Machine-learning estimates, not calculations

When Cmcm VB(010) on P6/mmm NbB2(0001) is calculated with ML-estimated r2SCAN+rVV10, the work of separation is 5.81 J m⁻².
We ran ML-estimated r2SCAN+rVV10 on VB2 (10-12) on top of TaRu (110) and found that its work of separation is 4.96 J m⁻².
When PtGe2 (010) on top of Pd4Se (110) is calculated with ML-estimated r2SCAN+rVV10, the work of separation is 3.13 J m⁻².
We ran ML-estimated r2SCAN+rVV10 on P63/mmc Mg(0001) on F-43m GaN(110) (remark: this method failed a lab check: work of separation) and found that its work of separation is 1.58 J m⁻².
We ran ML-estimated r2SCAN+rVV10 on cubic GeTe (110) on top of Cs2TeCl6 (110) and found that its work of separation is 0.24 J m⁻².
When HfH2 (112) on top of Cu3TaTe4 (110) is calculated with ML-estimated r2SCAN+rVV10 (remark: this method failed a lab check: work of separation), the work of separation is 1.02 J m⁻².
We ran ML-estimated r2SCAN+rVV10 on Fm-3m Au(100) on I-42m Cu2CdSnS4(001) (remark: this method failed a lab check: work of separation) and found that its work of separation is 0.92 J m⁻².
When TiSi2 (010) (Fddd) on top of GaGeTe (0001) is calculated with ML-estimated r2SCAN+rVV10 (remark: this method failed a lab check: work of separation), the work of separation is 0.47 J m⁻².
When Fd-3m PrMg2(111) on Pmmn Ag3Sn(100) is calculated with ML-estimated r2SCAN+rVV10, the work of separation is 1.98 J m⁻².
When Ir (100) on top of BaI2 (101) is calculated with ML-estimated r2SCAN+rVV10 (remark: this method failed a lab check: work of separation), the work of separation is 1 J m⁻².
We ran ML-estimated r2SCAN+rVV10 on PrB6 (111) on top of CaTi2O4 (001) and found that its work of separation is 1.62 J m⁻².
We ran ML-estimated r2SCAN+rVV10 on IrO2 (101) on top of Mo2N (100) and found that its work of separation is 3.46 J m⁻².